Estimates from a network trained on simulations for materials that may not exist (not simulated directly)

Formula	Method	Remark	Formation energy [eV/atom]
75Nb₂O₅·25Al₂O₃ glass	ML-r²SCAN+rVV10	a learned potential made the glass	-2.91
Ge₁₂Si₅₂Se₃₆ glass	ML-r²SCAN+rVV10	a learned potential made the glass	-0.10